ML estimates

We ran ML-r²SCAN+rVV10 on Hg7Sn (11-20) (P-6m2) and found that its surface energy is 0.43 J/m². When WB2S4 (P-6) is calculated with ML-DFT-HSE06, the estimated band gap is 2.21 eV. We ran ML-r²SCAN+U on Rb4Sr2Tl2NiPt3F18 (P4/mmm) and found that its hole effective mass is 4.2 mₑ. When Pt2Ge(10-10) grown on Cu2ZnSnS4(100) is calculated with ML-r²SCAN+rVV10 (remark: this method failed a lab check), the ideal work of separation is 1.65 J/m². When the junction between In0.9375Al0.0625As0.9375Sb0.0625 and AlAs, pseudomorphic on GaSb(001) is calculated with ML-HSE06 with spin–orbit coupling (remark: this method failed a lab check), the valence band step from the second layer to the first layer is 0.22 eV. When the ZrNi2Ga/GaN(0001) contact is calculated with ML-DFT-r2SCAN, the interface energy per unit area is 0.98 J/m². We ran ML-DFT-r2SCAN on Rb16PoSe3Cl8 (Cmmm) and found that its shear modulus is 7.1 GPa. When KRbCeUS6 (10-1) (P1) is calculated with ML-r²SCAN+D4, the VBM depth below vacuum is 5.14 eV. When VNi2Ga on GaP(110) is calculated with ML-DFT-r2SCAN, the interface energy per unit area is 0.67 J/m². When Cs5TlPb3I6Br6 (C2/m) is calculated with ML-r²SCAN+rVV10, the E_f is -1.41 eV atom⁻¹. We ran ML-r²SCAN+rVV10 on TbCu3Te9W4Se2 (P-3m1) and found that its hole effective mass is 0.67 mₑ. We ran ML-DFT-r2SCAN on amorphous SiO2/HfO2 with an oxide layer of Ho (remark: a learned potential made the glass; this method failed a lab check; the HfO2 is largely crystalline) and found that its threshold voltage shift is -0.340 V. We ran ML-r²SCAN+rVV10 on a dilute Al solute in Bi (R-3m) and found that its dissolution energy from the elemental solute is 0.83 eV. When a potassium self-interstitial in KTaF6 (R-3) is calculated with ML-r²SCAN with HSE06 band edges (remark: further charges may be stable), the ε(0/+1) − E_v is 7.39 eV. When Sn3Bi2Pd2Pt2Au (P-6m2) is calculated with ML-r²SCAN+rVV10, the estimated band gap is 0.00 eV. We ran ML-HSE06 with spin-orbit coupling on AlGa3Sb4 (P-43m) and found that its estimated band gap is 0.78 eV. We ran ML-DFT-r2SCAN on Ti3SnAs3S (R-3m) and found that its E_f is -0.88 eV atom⁻¹. When a substitutional yttrium impurity at the aluminum site in ordered Ga0.25Al0.75N (Pmn21) is calculated with ML-r²SCAN with HSE06 band edges (remark: further charges may be stable), the ε(-1/0) − E_v is 5.30 eV. We ran ML-r²SCAN+rVV10 on W15Sn2Bi3 (I4/mmm) and found that its E_f is 0.12 eV atom⁻¹. When crystalline Pt3W in contact with amorphous ZrO2 is calculated with ML-DFT-r2SCAN (remark: a learned potential made the glass), the unrelaxed work of separation is 2.52 J/m². When the (001) surface of YScTe3 (P21/m) is calculated with ML-r²SCAN+rVV10, the VBM depth below vacuum is 5.57 eV. When a neutral vacancy on the magnesium sublattice in Ca2MgGa3Al4 (P-4m2) (Mg-rich) is calculated with ML-DFT-r2SCAN, the ΔE_f is 0.70 eV. When the (100) surface of LaPt2Ag2 (P4/nmm) is calculated with ML-DFT-r2SCAN, the electron work function is 3.92 eV. When NiPdO3 (001) (P21/c) is calculated with ML-DFT-r2SCAN, the VBM depth below vacuum is 6.01 eV.